These calculated values have been blurred a little, so none is exact

monoclinic HfO2, carbon at an oxygen site next to carbon in place of one oxygen atom by approximate HSE06 (remark: a level of C_O–C_O may be missing) => binding energy in the neutral charge state 4.84 eV